Estimates, from a fitted model

For each compound: ML-estimated forbidden gap [eV]; ML-estimated tensile modulus [GPa]; ML-estimated shear modulus G [GPa]
SrLuCsS3 is 3.76 66 27
ZrCu2Eu2S5 is 1.35 79 32
ReNa2O3 is 1.05 144 59
Sr3Ta2Se9 is 1.35 44.6 17
Be0.6Zn0.4O is 5.90 239 90
Ca0.96Cd0.04SnF6 is 7.24 29.9 14
BaHgSiSe4 is 2.71 40.5 16
CsPO2 is 5.16 26.8 10
Mn0.05Mg0.95Cu2SiS4 is 3.07 76 28
CePS2O is 2.03 67 26
tetragonal MgGaAl0.9Ge0.1Te4 (I-4) is 1.80 42.1 17
NbTiYbO6 is 3.85 201 76
LaOSbC0.06Se1.94 is 0.98 62 24
Mn4P2Cl3 is 2.05 57 23
Cu2GeS2.85Se0.15 is 1.57 81 31
Yb0.96Lu0.04VO4 is 3.79 154 56
Sr2Ni0.5Ca0.5TeO6 is 3.76 142 56
BiRbK2Cl6 is 3.33 19.4 7.5
tetragonal Cd2SiSnAs4 (I-4) is 0.81 74 29
Na2O4SiCd is 4.27 79 30
Sr3V2Se4O16 is 2.74 66 26
Nb0.31Ti0.5N0.5O1.69 is 2.51 121 46
Cs2Si3CdSe8 is 2.83 25.3 10
Zn2Sn3O8 is 3.35 156 58
Sn0.2Te0.35Pb0.8Se0.65 is 0.08 64 25
Cu0.8Mg0.2O is 1.30 142 55
rhombohedral Fe1.85Mn0.15O3 (R-3c) is 2.06 210 77
trigonal Cs3Bi1.7Sb0.3Cl9 (P321) is 2.97 18.1 7.2
NaTmTe2 is 2.26 48.9 20
MnNd3GaSe7 is 1.70 71 28
Cd0.25Zn0.75GeCu2S4 is 2.11 86 32
Co4Na4Cl10O is 3.35 29.0 11